Approximate values: calculated results with some random noise added.

For a system consisting of Al for Si in plane 1 (site 3, with 1 Ti and 3 Si as neighbours) at a contact of amorphous Ti0.33Si0.67 on Si, sample 4, the approximate HSE06+SOC shift in the Schottky barrier for electrons is about 0.27 eV.
Density functional theory with approximate DFT (r2SCAN) puts the pairing energy for (Cl_O–F_O)^{••} formed from Cl_O^{•} + F_O^{•} (energy cost of separating the pair) for Cl on O's site next to F on O's site in beta-Ga2O3 (C2/m) at -0.22 eV.
For P-4m2 Ga2AsP(112) [zincblende (110)] on F-43m GaN(110), the band offset VBM(Ga2AsP) − VBM(GaN) at the approximate r2SCAN+rVV10 with HSE06 band edges level of theory is 1.57 eV.
Turning to Mg_Zn–N_O in zinc oxide (ZnO), the approximate hybrid DFT (HSE06) metastable transition level ε(2+/+) measured down from the CBM amounts to about 2.13 eV.
Applied to the InP/In0.9375Ga0.0625As0.125P0.875 interface (substrate: InP(001)), approximate HSE06+SOC gives the band offset CBM(In0.9375Ga0.0625As0.125P0.875) − CBM(InP) as about -0.05 eV.
System: the interface between a-Hf0.6La0.4O1.8 and monolayer WSe2 (remark: a learned potential made the glass; this method failed its lab check); functional: approximate r2SCAN with hybrid band edges; conduction band offset (Hf0.6La0.4O1.8 minus WSe2): 2.3 eV.
The highest transition-state energy among solute hops that approximate hybrid DFT (HSE06) assigns to migration of the Ta_Ge–v_Ge pair in germanium dioxide (GeO2) (P42/mnm, rutile, charge state -3) is about 3.4 eV.
We report the approximate DFT (r2SCAN) migration energy (Em) for three-dimensional transport for Sb_i migration in indium oxide (In2O3) (Ia-3, bixbyite, charge state +3) (remark: In r2SCAN a form with the displaced host atom further from the guest, or the host further rearranged, lies up to 0.4 eV below the lowest compact form) as about 1.4 eV.
Next is substitutional N on Ge or Si sites at the Si/Si0.75Ge0.25(001) heterointerface (1.66×10¹⁴ per cm²) (remark: another sort of site lies lower; the alloy is an ordered stand-in; a nearly equal site gives another shift), where approximate hybrid DFT (HSE06) puts the change in the band offsets of Si relative to Si0.75Ge0.25 at -0.06 eV.
Density functional theory with approximate hybrid DFT (HSE06) puts the pairing energy for neutral defects (energy cost of separating the pair) for N_Se–v_Zn in zinc selenide (ZnSe) (remark: the host may rearrange around N_Se–v_Zn(0); N_Se–v_Zn can rearrange into a lower defect) at 0.9 eV.
For In substituting for Al or Ga at the Al0.25Ga0.75N/GaN(0001) interface (2.85×10¹⁴ per cm²), we find the approximate DFT (r2SCAN) energy to transfer the dopant from the Al0.25Ga0.75N interior to the interface to be about -0.02 eV.
At the approximate DFT (r2SCAN) level, the relative energy E_rel at the germanium site in the 1st atomic plane of Si0.5Ge0.5 (main interface site taken as zero) for C in place of Ge or Si at the interface of Si0.5Ge0.5 on Si(111) (1.95×10¹⁴ per cm²) (remark: the alloy is an ordered stand-in) is about 0.0 eV.
The entry for cubic ZnTe (110) deposited on cubic AlAs (100) records the approximate r2SCAN+rVV10 with HSE06 band edges band offset CBM(ZnTe) − CBM(AlAs) as about 0.51 eV.
Modelling H_i–H_i in hexagonal boron nitride with approximate PBE0, one finds that the pairing energy for (H_i–H_i)′′ formed from H_i′ + H_i′ (energy cost of separating the pair) is -0.51 eV.
Q: What is the approximate hybrid DFT (HSE06) pairing energy for neutral defects (energy cost of separating the pair) for Sn on Si's site next to interstitial Ni in diamond cubic Si (Fd-3m) (remark: Sn_Si–Ni_i(0) is lower with its parts further apart)? A: -0.28 eV.
Approximate DFT (r2SCAN) puts the metastable transition level ε(2-/3-) measured from the VBM for Al_Zr–Ca_Zr in monoclinic zirconia (P21/c) at 1.01 eV.
Note that the approximate r2SCAN (Ansatz, unrelaxed) E_seg relative to the bulk for an amorphous Ti0.33(Si,Ge)0.67 contact on Si0.5Ge0.5 (sample 4) with the Ge atom at site 1 of layer 1 (coordinated to 1 Ti, 2 Ge and 2 Si) replaced by Ga is -0.6 eV.
With the approximate hybrid DFT (HSE06) functional, the pairing energy for neutral defects (energy cost of separating the pair) for F on O's site next to N on O's site in beta-Ga2O3 (C2/m) works out to 2.93 eV.
